Estimated by a model fitted to DFT

[ML-estimated r2SCAN+rVV10] tetragonal YSi2(001) on Dy(10-10): separation work = 2.78 J/m^2
[ML-estimated r2SCAN+rVV10] I4/mmm SnF4(001) on P4/nmm ThOTe(001): separation work = 0.6 J/m^2
[ML-estimated r2SCAN+rVV10] YP(100) on Sn(100): separation work = 0.86 J/m^2
[ML-estimated r2SCAN+rVV10] HfW2(111) on CaZn2P2(0001) (remark: this method failed a lab check: work of separation): separation work = 3.02 J/m^2
[ML-estimated r2SCAN+rVV10] ThSe(100) on Rh(110): separation work = 3.63 J/m^2
[ML-estimated r2SCAN+rVV10] CoPt(100) on CdBr2(0001) (remark: this method failed a lab check: work of separation): separation work = 0.56 J/m^2
[ML-estimated r2SCAN+rVV10] HoTl(111) on Bi2Te3(0001) (remark: this method failed a lab check: work of separation): separation work = 1.83 J/m^2
[ML-estimated r2SCAN+rVV10] P6/mmm ZrB2(0001) on P63/mmc Dy(10-11): separation work = 4.35 J/m^2
[ML-estimated r2SCAN+rVV10] Pt(110) on Nb6C5(11-1): separation work = 4.89 J/m^2
[ML-estimated r2SCAN+rVV10] V6Si5(011) on Bi2Al4O9(010) (remark: this method failed a lab check: work of separation): separation work = 1.06 J/m^2
[ML-estimated r2SCAN+rVV10] SrGeTeO6(11-20) on CdCN2(01-12): separation work = 0.98 J/m^2
[ML-estimated r2SCAN+rVV10] Fm-3m SrF2(110) on P-4m2 Ga2AsP(100) [zincblende (110)]: separation work = 0.81 J/m^2